{"formula": "PuLaO2Br2", "sg": "P4mm, No. 99", "xc": "ML-DFT-HSE06", "optical anisotropy Δn": 0.11}
{"formula": "SrCr2O4(AsO4)2", "sg": "P21/c", "xc": "ML-DFT-r2SCAN", "optical anisotropy Δn": 0.13}
{"formula": "NbZnRbO4", "sg": "P21, No. 4", "xc": "ML-DFT-HSE06", "optical anisotropy Δn": 0.04}
{"formula": "BiOI (bismuth(III) oxyiodide)", "sg": "Pnma, No. 62", "xc": "ML-r2SCAN and r2SCAN+rVV10", "optical anisotropy Δn": 0.37}
{"formula": "CuLi2P", "sg": "Cmcm, No. 63", "xc": "ML-DFT-r2SCAN", "optical anisotropy Δn": 0.75}
{"formula": "Cs2CaS2", "sg": "P6, No. 168", "xc": "ML-DFT-r2SCAN", "optical anisotropy Δn": 0.02}
{"formula": "Y2SrSe4", "sg": "Pnma, No. 62", "xc": "ML-r2SCAN and r2SCAN+rVV10", "optical anisotropy Δn": 0.08}
{"formula": "TbLiO2", "sg": "Pnma, No. 62", "xc": "ML-DFT-r2SCAN", "optical anisotropy Δn": 0.07}
{"formula": "ordered Na2Sn0.75Ge0.25As2", "sg": "P-1, No. 2", "xc": "ML-r2SCAN and r2SCAN+rVV10", "optical anisotropy Δn": 0.31}
{"formula": "SnRe2Sr2Ba3O12", "sg": "P-1, No. 2", "xc": "ML-PBEsol+U", "optical anisotropy Δn": 0.16}
{"formula": "K3As (tripotassium arsenide)", "sg": "P63/mmc, No. 194", "xc": "ML-r2SCAN and r2SCAN+rVV10", "optical anisotropy Δn": 0.13}
{"formula": "Y2BaS4", "sg": "Pnma, No. 62", "xc": "ML-DFT-HSE06", "optical anisotropy Δn": 0.05}